Surrogate-model predictions

Ir₂P(110) (Fm3̄m)/PrPt₂(110) (Fd3̄m); estimated r²SCAN+rVV10; work of separation: 3.6 J/m²
MgAu(100) (Pm3̄m)/MgSiN₂(100) (Pna2₁); estimated r²SCAN+rVV10 (remark: this method failed a lab check: work of separation); work of separation: 1.8 J/m²
Ga₂Se₃(010) (Cc)/Sr₂NI(101̄1) (R3̄m); estimated r²SCAN+rVV10; work of separation: 0.6 J/m²
V₂B₃(010) (Cmcm)/Ni₃P(110) (I4̄); estimated r²SCAN+rVV10; work of separation: 5 J/m²
FeP₂(010) (Pnnm)/Ca₂Sn(001) (Pnma); estimated r²SCAN+rVV10; work of separation: 1.5 J/m²
ScAl₃(111) (Pm3̄m)/PtSn₂(111) (Fm3̄m); estimated r²SCAN+rVV10; work of separation: 1.5 J/m²
Immm Nb3B4(001) on Fd-3m PrMg2(111); estimated r²SCAN+rVV10; work of separation: 2.9 J/m²
Ta₂Se(001) (P4/nmm)/Tm(101̄0) (P6₃/mmc); estimated r²SCAN+rVV10; work of separation: 1.7 J/m²
Cu₂GeS₃(010) (Cc)/CaCN₂(011̄2) (R3̄m); estimated r²SCAN+rVV10; work of separation: 1 J/m²
film of Li(110) on wolframite-type InTaO₄(1̄11); estimated r²SCAN+rVV10 (remark: this method failed a lab check: a work of adhesion's change between two substrates); work of separation: 2.5 J/m²
Ge(100) (Fd3̄m)/NaCl(110) (Fm3̄m); estimated r²SCAN+rVV10; work of separation: 0.4 J/m²
F-43m ZnS(110) on I41/amd TiO2(101); estimated r²SCAN+rVV10; work of separation: 1 J/m²
Ni₅Ge₃(100) (C2)/InTe(110) (Fm3̄m); estimated r²SCAN+rVV10; work of separation: 1.8 J/m²
Pd₁₆S₇(110) (I4̄3m)/TaRu(101) (P4/mmm); estimated r²SCAN+rVV10; work of separation: 3.9 J/m²
Ca(110) (Fm3̄m)/Pd(110) (Fm3̄m); estimated r²SCAN+rVV10; work of separation: 3.7 J/m²
ZrO₂(001) (P4₂/nmc)/Ca₂Ta₂O₇(100) (Fd3̄m); estimated r²SCAN+rVV10; work of separation: 1.6 J/m²
Er₂O₂Se(0001) (P3̄m1)/ZnO(0001)B (P6₃mc); estimated r²SCAN+rVV10; work of separation: 1.6 J/m²
Mo₃Ge(100) (Pm3̄n)/Cu(111) (Fm3̄m); estimated r²SCAN+rVV10; work of separation: 3.3 J/m²
LaOF(101) (P4/nmm)/InP(111)B (F4̄3m); estimated r²SCAN+rVV10; work of separation: 0.7 J/m²
Fd-3m MgAl2O4(110) on Pa-3 PtP2(110); estimated r²SCAN+rVV10; work of separation: 1.3 J/m²
film of Al(111) on orthorhombic perovskite-type NaTaO₃(001); estimated r²SCAN+rVV10 (remark: this method failed a lab check: a work of adhesion's change between two substrates); work of separation: 1 J/m²
Sc₃InN(111) (Pm3̄m)/Rb₂CaH₄(001) (I4/mmm); estimated r²SCAN+rVV10 (remark: this method failed a lab check: work of separation); work of separation: 1 J/m²
SrTl(111) (Pm3̄m)/YPd₃(111) (Pm3̄m); estimated r²SCAN+rVV10; work of separation: 2.4 J/m²
Y₃Ge₄(001) (Cmcm)/Ru(101̄0) (P6₃/mmc); estimated r²SCAN+rVV10; work of separation: 3.5 J/m²